At the ML-r²SCAN and HSE06 level, Gd₂K₂Si₃TeO₁₃ (P1̄) shows an ε(0) of 9.3.
According to ML-r2SCAN meta-GGA, MoNF (Pc) has an ε(0) of 17.4.
At the ML-r2SCAN meta-GGA level, NaCuTe (P4/nmm) shows an ε(0) of 13.1.
According to ML-r²SCAN+rVV10, SnNa₃Ba₄Ge₄P₇ (P2₁/c) has an ε(0) of 16.3.
At the ML-PBEsol+U level, SnZn₃Ca₃GeO₈ (Amm2) shows an ε(0) of 13.8.
At the ML-r²SCAN and r²SCAN+rVV10 level, the bismuth niobium fluoride BiNbF₁₀ (P1̄) shows an ε(0) of 6.30.
At the ML-r2SCAN meta-GGA level, TaO₂F (P3₁21) shows an ε(0) of 40.8.
According to ML-r²SCAN and r²SCAN+rVV10, Th₃Ni₃Bi₄ intermetallic (I4̄3d) has an ε(0) of 36.5.
According to ML-HSE06 hybrid DFT, the gadolinium magnesium lead oxide Gd₂MgPbO₆ (Ibca) has an ε(0) of 15.1.
According to ML-r²SCAN+U and HSE06, MnGeO3 (Pbcn) has an ε(0) of 11.8.
According to ML-r²SCAN and r²SCAN+rVV10, the cesium mercury arsenide Cs₄HgAs₂ (R3̄m) has an ε(0) of 8.7.
At the ML-r²SCAN and HSE06 level, Gd(SO4)Cl (P21/c) shows an ε(0) of 10.2.
According to ML-r2SCAN meta-GGA, ZnMgSiO₄ (Imma) has an ε(0) of 9.7.
At the ML-r²SCAN+U and HSE06 level, the lanthanum yttrium titanium oxide LaY₃Ti₄O₁₂ (Pm) shows an ε(0) of 21.5.
According to ML-r2SCAN meta-GGA, melilite-type Be₂Sm₂GeO₇ has an ε(0) of 11.3.
At the ML-r2SCAN meta-GGA level, Ba3Sb2 (R-3c) shows an ε(0) of 15.0.